Formula	Space group	Theory	Im ε_inter at ħω = 1.25 eV
ZnNb5Ta6	No. 71	ML-DFT (r2SCAN)	37.8
AlTeS2	No. 166	ML-DFT (r2SCAN)	4.58
CoScAuSi3	No. 69	ML-DFT (r2SCAN)	21.5
Mg8TiPd2	C2/m	ML-DFT (r2SCAN)	40.8
AlCoFe	No. 194	ML-DFT (r2SCAN)	24.7
GaPd8Ge2	No. 12	ML-DFT (r2SCAN)	22.6
AuPd6Mo2	No. 12	ML-DFT (r2SCAN)	50.5
Fe8Mg	No. 139	ML-DFT (r2SCAN)	23.9
Au7PtCa2	No. 115	ML-DFT (r2SCAN)	20.0
Cu5Pt6Ni	No. 10	ML-DFT (r2SCAN)	35.2
Ag5Ba	No. 63	ML-DFT (r2SCAN)	22.7
AlAu3	No. 194	ML-DFT (r2SCAN)	15.9
Be3W2Si	No. 212	ML-DFT (r2SCAN)	32.0
ZnSc5Y6	No. 65	ML-DFT (r2SCAN)	25.8
BiGa2Pt4Cu	No. 166	ML-DFT (r2SCAN)	31.6
Zr8Al3CoSnIr3	Pm	ML-DFT (r2SCAN)	30.6
Sr4ZrBi	Pmmn	ML-DFT (r2SCAN)	17.0
MnAlScAs2	No. 119	ML-DFT (r2SCAN)	20.2
Cu5Te4	No. 87	ML-DFT (r2SCAN)	10.5
Sn3Co2La2	No. 12	ML-DFT (r2SCAN)	25.4
Zr7LaP8	No. 8	ML-DFT (r2SCAN)	15.1
Rh2Mo	No. 62	ML-DFT (r2SCAN)	55.2
Sc3TaNb2C6	C2/m	ML-DFT (r2SCAN)	23.0
PdIr5Ta6	No. 71	ML-DFT (r2SCAN)	13.0
Sc7AcAs6P2	No. 12	ML-DFT (r2SCAN)	12.7
AuCu2Sn	No. 65	ML-DFT (r2SCAN)	30.0
Mn6PdAu5	Cmmm	ML-DFT (r2SCAN)	18.2
Sr5Al5Ni2Pd3	Cmc21	ML-DFT (r2SCAN)	22.0
BiInSrBa3	No. 44	ML-DFT (r2SCAN)	13.2
V4Cu3CeS12	No. 204	ML-r²SCAN+U	9.0
Y2LaGe	No. 63	ML-DFT (r2SCAN)	22.2
Ga4Pd5Fe	No. 123	ML-DFT (r2SCAN)	16.0